# Estimates from a network trained on simulations

BrCl<sub>10</sub>Fr<sub>2</sub>KRe (space group No. 1) was studied in ML-r2SCAN+rVV10, where its m<sub>h</sub>* equals 10.6 m_0.
Al<sub>2</sub>CaO<sub>7</sub>Sb<sub>2</sub> (space group No. 155) was studied in ML-DFT-r2SCAN, where its m<sub>h</sub>* equals 2.33 m_0.
H<sub>6</sub>O<sub>6</sub>PbZn (space group No. 148) was studied in ML-r2SCAN+rVV10, where its m<sub>h</sub>* equals 3.01 m_0.
Within ML-DFT-r2SCAN, Ba5PbO6 (space group C2/m) is found to have a m<sub>h</sub>* of 1.75 m_0.
Within ML-r2SCAN+rVV10, GeH<sub>4</sub>N<sub>8</sub>O<sub>4</sub> (space group No. 13) is found to have a m<sub>h</sub>* of 7.3 m_0.
Within ML-r2SCAN+rVV10, Ba<sub>2</sub>F<sub>18</sub>KLi<sub>2</sub>PbSc<sub>3</sub> (space group No. 2) is found to have a m<sub>h</sub>* of 16.9 m_0.
H<sub>3</sub>Na<sub>4</sub>O<sub>12</sub>P<sub>3</sub>Rb<sub>2</sub> (space group No. 2) was studied in ML-DFT-r2SCAN, where its m<sub>h</sub>* equals 21.5 m_0.
AgBiS2 (space group R3m) was studied in ML-DFT-r2SCAN, where its m<sub>h</sub>* equals 0.78 m_0.
the magnesium manganese bromide MgMn<sub>5</sub>Br<sub>12</sub> (space group No. 12) was studied in ML-r2SCAN+U+rVV10, where its m<sub>h</sub>* equals 3.15 m_0.
Within ML-r2SCAN+rVV10, C4H16Br4CuN6 (space group C2/c) is found to have a m<sub>h</sub>* of 6.7 m_0.
the yttrium palladium oxide Y<sub>2</sub>Pd<sub>2</sub>O<sub>5</sub> (space group No. 84) was studied in ML-DFT-r2SCAN, where its m<sub>h</sub>* equals 3.8 m_0.
Within ML-r2SCAN+rVV10, KNa2BiCl6 (space group Cm) is found to have a m<sub>h</sub>* of 5.5 m_0.
the barium nickel lead oxide BaNi<sub>3</sub>Pb<sub>4</sub>O<sub>12</sub> (space group No. 204) was studied in ML-DFT-r2SCAN, where its m<sub>h</sub>* equals 2.67 m_0.
Within ML-r2SCAN+rVV10, ordered Cs<sub>2.5</sub>Li<sub>0.5</sub>Bi (space group No. 194) is found to have a m<sub>h</sub>* of 2.27 m_0.
K2Ti6O13 (space group C2/m) was studied in ML-DFT-r2SCAN, where its m<sub>h</sub>* equals 8.4 m_0.
lithium metathioborate (space group No. 122) was studied in an ML model of a calculation of effective masses (r2SCAN on HSE06's structure, without spin-orbit coupling), where its average effective mass of holes equals 0.60 m_0.
Within ML-DFT-r2SCAN, the potassium silver tin fluoride KAgSnF<sub>6</sub> (space group No. 149) is found to have a m<sub>h</sub>* of 39 m_0.
Within ML-r2SCAN+U, BaCr<sub>4</sub>Nd<sub>4</sub>O<sub>15</sub>Ti (space group No. 15) is found to have a m<sub>h</sub>* of 8.7 m_0.
Within ML-r2SCAN+U, Sr2MnWO6 (space group P21/c, no. 14) is found to have a m<sub>h</sub>* of 5.5 m_0.
C<sub>3</sub>CaN<sub>3</sub>NaO<sub>3</sub> (space group No. 15) was studied in ML-DFT-r2SCAN, where its m<sub>h</sub>* equals 5.8 m_0.
Ca<sub>3</sub>Mo<sub>6</sub>NiO<sub>16</sub>U (space group No. 2) was studied in ML-r2SCAN+U, where its m<sub>h</sub>* equals 8.5 m_0.
Within ML-DFT-r2SCAN, orthorhombic cesium tetrahydroaluminate is found to have a m<sub>h</sub>* of 3.9 m_0.
Within ML-DFT-r2SCAN, BaHg2F6 (space group P-31m) is found to have a m<sub>h</sub>* of 7.2 m_0.
H16W3SBr8O24 (space group P21/c) was studied in ML-r2SCAN+rVV10, where its m<sub>h</sub>* equals 12.0 m_0.